Estimates, from a fitted model

Columns: ML-estimated bulk modulus [GPa]; ML-estimated isotropic shear modulus [GPa]; ML-estimated total thermal conductivity [W/mK]
Ca(ClO$_3$)$_2$ = 24.6, 12.7, 2.21
CuN3O6 = 15.9, 10.1, 2.59
CuGe = 102, 45.8, 53
CsBaF$_3$ = 36.6, 16.1, 1.55
cubic InSb$_3$S$_4$ (space group Pm$\bar{3}$n) = 32.5, 17.5, 1.04
Sr$_2$NiO$_2$Cu$_{1.94}$Zn$_{0.06}$Se$_2$ = 66, 34.3, 1.74
hexagonal TaOs$_3$ (space group P$\bar{6}$m2) = 346, 175, 42.0
Pd3B0.3104AgC0.0096 = 161, 48.2, 68